Estimated by a model fitted to DFT

Task: estimate the surrogate HSE06 result for interstitial N next to interstitial Na in sapphire (Al2O3).
Answer: stabilization energy of the pair in N_i(+2) + Na_i(+1) → N_i–Na_i(+3) -0.49 eV

Task: estimate the ML-predicted HSE06 result for S substituting for O as a nearest neighbour of the La-on-Ga substitution in beta-Ga2O3.
Answer: complex binding energy, La_Ga(0) + S_O(+4) → La_Ga–S_O(+4) 0.44 eV

Task: estimate the estimated HSE06 result for substitutional Cd on the Zr sublattice beside Ca substituting for Zr in baddeleyite (ZrO2) (remark: shallow levels aren't counted).
Answer: 0/-1 ionization level above the VBM 1.04 eV

Task: estimate the ML-HSE06 result for a complex of N in place of one O atom and a Ni_i interstitial in rock-salt MgO.
Answer: charge-conserving binding energy for N_O(-1) + Ni_i(0) → N_O–Ni_i(-1) 0.45 eV

Task: estimate the surrogate HSE06 result for substitutional Zn on the O sublattice beside a S atom occupying an O site in wurtzite ZnO in P63mc.
Answer: binding energy with the Fermi level at the valence band's top 0.29 eV

Q: What does ML-predicted HSE06 give for Be on Ge's site next to Mg on Ge's site in rutile GeO2?
A: The energy lowering upon pairing, Be_Ge(-1) + Mg_Ge(-1) → Be_Ge–Mg_Ge(-2) is 0.71 eV.

Task: estimate the ML-HSE06 result for the Ag_C-C_i complex in 4H-SiC in P63mc (remark: shallow levels aren't counted).
Answer: energy of the +1/0 transition below the conduction band bottom 1.69 eV

Q: What does estimated HSE06 give for bismuth in place of one carbon atom next to a Ga_C substitution in C in Fd-3m?
A: The equilibrium binding energy at mid-gap is 0.67 eV.